Surrogate-model predictions

With ML-r2SCAN+rVV10, we obtain for Cu₂ZnSnSe₄ (100) deposited on BaZrO₃ (100) a work per unit area to separate the interface into two free surfaces of 0.43 J/m².